Estimates for ideal, clean interfaces

At the ML-r2SCAN+rVV10 level, Immm CsO(010) on P-3m1 CaI2(0001) shows an interface separation energy of 0.27 J/m².
At the ML-r2SCAN+rVV10 level, cubic Si(111) on tetragonal Ca<sub>2</sub>ZnN<sub>2</sub>(110) shows an interface separation energy of 2.44 J/m².